Estimates for ideal, clean interfaces

According to ML-r2SCAN+rVV10, cubic BaZrO$_3$ (100) deposited on tetragonal ZnIn$_2$Se$_4$ (100) has a W$_{sep}$ of 0.31 J m-2. At the ML-r2SCAN+rVV10 level, rhombohedral ZnPdF$_6$ (01$\bar{1}$2) deposited on orthorhombic La$_2$TiO$_5$ (001) shows a W$_{sep}$ of 1.21 J m-2.